Estimates for ideal, clean interfaces

Task: estimate the estimated r²SCAN+rVV10 result for AcH$_2$ (111) on an AuSn (0001) substrate.
Answer: W$_{sep}$ 2.66 J m⁻²

Q: What does estimated r²SCAN+rVV10 give for Os (10$\bar{1}$0) on a MnTe (10$\bar{1}$2) substrate (remark: this method failed a lab check: work of separation)?
A: The W$_{sep}$ is 2.37 J m⁻².

Q: What does estimated r²SCAN+rVV10 give for Ti(0001) on Nb-ended NbB2(0001) (aluminium diboride structure) (remark: this method has passed no lab check, and failed one on pairs that react)?
A: The W$_{sep}$ is 4.87 J m⁻².

Task: estimate the estimated r²SCAN+rVV10 result for Pd (111) on a CoGa$_3$ (001) substrate.
Answer: W$_{sep}$ 3.82 J m⁻²

Task: estimate the estimated r²SCAN+rVV10 result for Ni$_2$Ge (001) on a tetragonal YSi$_2$ (101) substrate.
Answer: W$_{sep}$ 3.4 J m⁻²

Q: What does estimated r²SCAN+rVV10 give for P4/mmm TiAl(110) on P63/mmc Ti(10-11)?
A: The W$_{sep}$ is 3.93 J m⁻².

Q: What does estimated r²SCAN+rVV10 give for ZrC (100) on a RuB$_2$ (110) substrate?
A: The W$_{sep}$ is 3.26 J m⁻².

Q: What does estimated r²SCAN+rVV10 give for TiRu (111) on a NbPd$_3$ (001) substrate?
A: The W$_{sep}$ is 4.7 J m⁻².

Q: What does estimated r²SCAN+rVV10 give for HfSe$_3$ (001) on a Mg$_2$Sn (110) substrate?
A: The W$_{sep}$ is 0.73 J m⁻².

Q: What does estimated r²SCAN+rVV10 give for GdSb (100) on a TiO (20$\bar{1}$) substrate?
A: The W$_{sep}$ is 1.67 J m⁻².

Task: estimate the estimated r²SCAN+rVV10 result for NdPt$_2$ (100) on an ErMg (100) substrate.
Answer: W$_{sep}$ 3.67 J m⁻²

Q: What does estimated r²SCAN+rVV10 give for Pt$_6$Si$_5$ (001) on a Pd$_7$Se$_4$ (110) substrate?
A: The W$_{sep}$ is 2.62 J m⁻².

Q: What does estimated r²SCAN+rVV10 give for GaPO$_4$ (0001) on a NdBO$_3$ (100) substrate?
A: The W$_{sep}$ is 1.96 J m⁻².

Q: What does estimated r²SCAN+rVV10 give for HfRu (100) on a SrHfO$_3$ (001) substrate (remark: this method failed a lab check: work of separation)?
A: The W$_{sep}$ is 2.47 J m⁻².

Q: What does estimated r²SCAN+rVV10 give for Fm-3m LiBr(110) on Pbam Pb3O4(100)?
A: The W$_{sep}$ is 0.57 J m⁻².

Task: estimate the estimated r²SCAN+rVV10 result for CoGa$_3$ (001) on a PbZrO$_3$ (001) substrate (remark: this method failed a lab check: work of separation).
Answer: W$_{sep}$ 1.45 J m⁻²

Q: What does estimated r²SCAN+rVV10 give for CuS$_2$ (110) on a NaCl (100) substrate (remark: this method failed a lab check: work of separation)?
A: The W$_{sep}$ is 0.23 J m⁻².

Q: What does estimated r²SCAN+rVV10 give for BaMg$_2$Sb$_2$ (0001) on an Y$_2$SiO$_5$ (11$\bar{1}$) substrate?
A: The W$_{sep}$ is 1.19 J m⁻².

Task: estimate the estimated r²SCAN+rVV10 result for Ti$_4$O$_5$ (001) on a SiO$_2$ (001) (I$\bar{4}$2d) substrate (remark: this method failed a lab check: work of separation).
Answer: W$_{sep}$ 2.07 J m⁻²

Task: estimate the estimated r²SCAN+rVV10 result for CuAu$_3$ (100) on a LaBi (100) substrate.
Answer: W$_{sep}$ 1.82 J m⁻²

Task: estimate the estimated r²SCAN+rVV10 result for TaNi$_2$ (112) on a LiO (10$\bar{1}$2) substrate (remark: this method failed a lab check: work of separation).
Answer: W$_{sep}$ 5.64 J m⁻²

Task: estimate the estimated r²SCAN+rVV10 result for Pm-3m PrMg(110) on P63/mmc La(0001).
Answer: W$_{sep}$ 1.71 J m⁻²

Task: estimate the estimated r²SCAN+rVV10 result for Ag$_3$Sn (100) on an Ag$_2$BaS$_2$ (0001) substrate (remark: this method failed a lab check: work of separation).
Answer: W$_{sep}$ 0.97 J m⁻²

Task: estimate the estimated r²SCAN+rVV10 result for NbRu (101) on a BaAg$_2$ (112) substrate.
Answer: W$_{sep}$ 2.2 J m⁻²